compound  theory  interface dipole potential step ΔV [eV]
tetragonal TaRu (101)/cubic BaSe (100)  ML-r²SCAN+rVV10  2.29
tetragonal TaMoN (001)/tetragonal CuAlS2 (101)  ML-r²SCAN+rVV10  -1.82
cubic ZrO2 (110)/hexagonal MgTe (10-10)  ML-r²SCAN+rVV10  -2.34
cubic ZnSe (110)/orthorhombic ZrO2 (110)  ML-r²SCAN+rVV10  1.76
cubic LaRh2 (111)/cubic SrO (100)  ML-r²SCAN+rVV10  1.91
cubic HfN (100)/tetragonal Ga2AsP (100) [zincblende (110)]  ML-r²SCAN+rVV10  -2.69
cubic LaAlO3 (110)/cubic GaAs (100), lattice match 2  ML-r²SCAN+rVV10  -1.07
cubic NiAl (110)/tetragonal Ga2AsP (112) [zincblende (110)]  ML-r²SCAN+rVV10  0.36
I-42d SiO2(101) on F-43m ZnS(110)  ML-r²SCAN+rVV10  2.44
monoclinic InTaO4 (010)/cubic Cu2O (111)  ML-r²SCAN+rVV10  -0.23
Ia-3 La2O3(110) on R-3 Y6WO12(01-12)  ML-r²SCAN+rVV10  -0.64
TiSi2 (010) [Fddd]/rhombohedral LiTaO3 (11-20)  ML-r²SCAN+rVV10  0.19
R32 Ni3Se2(10-11) on F-43m AlP(110)  ML-r²SCAN+rVV10  -0.26
cubic PrCd (110)/cubic YNiSb (110)  ML-r²SCAN+rVV10  -0.04
P63/mmc Ti2AlC(0001) on P21/c As2Se3(010)  ML-r²SCAN+rVV10  -0.20
orthorhombic LaGaO3 (110)/Ge2N2O (100) [Cmc21]  ML-r²SCAN+rVV10  -3.48
P-4m2 CdZnTe2(100) [zincblende (110)] on P63mc ZnO(10-10)  ML-r²SCAN+rVV10  -0.03
Cmcm NbB(001) on Pnma SrCaGe(100)  ML-r²SCAN+rVV10  1.58
R-3c Ti2O3(11-20) on F-43m ZnSe(110)  ML-r²SCAN+rVV10  -0.64
hexagonal NbN (10-10)/cubic Bi4Si3O12 (110)  ML-r²SCAN+rVV10  0.86
tetragonal ZrS (001)/orthorhombic YF3 (111)  ML-r²SCAN+rVV10  0.20
rhombohedral YI3 (0001)/4H SiC (11-20)  ML-r²SCAN+rVV10  -0.57
cubic KMgF3 (110)/cubic CdS (110)  ML-r²SCAN+rVV10  -0.44
cubic GaP (110)/tetragonal InGaP2 (001) [zincblende (100)], lattice match 2  ML-r²SCAN+rVV10  0.43
cubic LiF (100)/SiO2 (001) [I-42d], lattice match 2  ML-r²SCAN+rVV10  -2.79
P4/mmm SrNb4O6(001) on F-43m InAs(110)  ML-r²SCAN+rVV10  -1.94
cubic PrMg (111)/cubic Ag2MoO4 (111)  ML-r²SCAN+rVV10  -1.69
trigonal BaMg2Sb2 (10-11)/trigonal Ba5Nb4O15 (0001)  ML-r²SCAN+rVV10  1.60
rhombohedral ZnSnF6 (01-12)/cubic InAs (110)  ML-r²SCAN+rVV10  1.32
rhombohedral AlF3 (10-14)/trigonal Si3N4 (10-10)  ML-r²SCAN+rVV10  1.53
hexagonal NbN (10-10)/rhombohedral BaNiF6 (10-10)  ML-r²SCAN+rVV10  -1.42
cubic Na2S (110)/cubic CsCl (110)  ML-r²SCAN+rVV10  0.97